Values estimated by a neural network for known or invented materials (not simulated directly).

[ML-DFT (r2SCAN)] crystalline V3MoN4/HfSiO4 interface, interfacial oxygen 2 nm⁻² (remark: a learned potential made the glass): unrelaxed W_ad = 1.79 J/m^2
[ML-DFT (r2SCAN)] PtW/HfO2 interface (remark: a learned potential made the glass): unrelaxed W_ad = 2.36 J/m^2